Surrogate-model predictions for real and hypothetical materials (not calculations)

Q: What does an ML model of a dielectric-dependent hybrid + spin-orbit coupling give for the interface of β-(AlxGa1−x)2O3 (x = 0.625) with β-(InxGa1−x)2O3 (x = 0.125), strained to β-Al0.5In0.5ScO3 (−201) (remark: this method failed a lab check)?
A: The Ec(second layer) - Ec(first layer) is -1.10 eV.

Q: What does ML-r2SCAN+rVV10 with HSE06 band edges give for I-42d MgGeP2(100) on P63/mmc MoTe2(0001)?
A: The Ev(film) - Ev(substrate) is -0.17 eV.